A fitted model's guesses for possibly hypothetical materials (not simulated directly).

ML-r2SCAN+rVV10 predicts that amorphous H50B20N18C12 at 2.470 g/cm³ (remark: a learned potential made the glass) has a tensile modulus of 322 GPa.
ML-r2SCAN+rVV10 predicts that a-Ge0.11Te0.72Se0.17 (remark: a learned potential made the glass) has a tensile modulus of 18.2 GPa.
ML-r2SCAN+rVV10 gives amorphous Al54Ge30P16 oxide (remark: a learned potential made the glass) a tensile modulus of 94 GPa.
ML-r2SCAN+rVV10 gives amorphous silicon yttrium oxynitride (Y/(Si+Y) = 0.22, N/(N+O) = 0.06) (remark: a learned potential made the glass) a tensile modulus of 82 GPa.
ML-DFT-r2SCAN predicts that amorphous Co0.76Sc0.14B0.1 alloy (remark: a learned potential made the glass; the modulus is about 15% above a fully relaxed glass's) has a tensile modulus of 133 GPa.
ML-r2SCAN+rVV10 gives a-Zn0.42In0.34La0.24O1.29 (remark: a learned potential made the glass) a tensile modulus of 89 GPa.
ML-r2SCAN+rVV10 gives a-Si0.47Sr0.32Zr0.15Al0.06O1.65 (remark: a learned potential made the glass) a tensile modulus of 71 GPa.
ML-r2SCAN+rVV10 gives a-Bi0.43Si0.26Te0.05Se0.26 (remark: a learned potential made the glass) a tensile modulus of 27.5 GPa.
ML-r2SCAN+rVV10 gives a-In0.5Zn0.3Ga0.2Ox (remark: a learned potential made the glass) a tensile modulus of 104 GPa.
ML-r2SCAN+rVV10 gives a-Mg0.84Ge0.16O1.16 (remark: a learned potential made the glass) a tensile modulus of 119 GPa.
ML-r2SCAN+rVV10 predicts that a-Zr0.42Si0.29Nb0.29O2.15 (remark: a learned potential made the glass) has a tensile modulus of 89 GPa.
ML-r2SCAN+rVV10 gives a-Al0.46Mg0.45Si0.09O1.32 (remark: a learned potential made the glass) a tensile modulus of 128 GPa.
ML-r2SCAN+rVV10 gives amorphous Zn41Hf23Ta20Ga16 oxide (remark: a learned potential made the glass) a tensile modulus of 107 GPa.
ML-r2SCAN+rVV10 gives amorphous aluminum hafnium titanium oxynitride (Hf/(Al+Hf+Ti) = 0.3, Ti/(Al+Hf+Ti) = 0.23, N/(N+O) = 0.5) (remark: a learned potential made the glass) a tensile modulus of 168 GPa.
ML-r2SCAN+rVV10 gives a-Co0.36Sn0.14Te0.5 (remark: a learned potential made the glass) a tensile modulus of 37.9 GPa.
ML-DFT-r2SCAN predicts that amorphous Fe0.62Co0.07B0.31 alloy (remark: a learned potential made the glass; the modulus is about 15% above a fully relaxed glass's) has a tensile modulus of 207 GPa.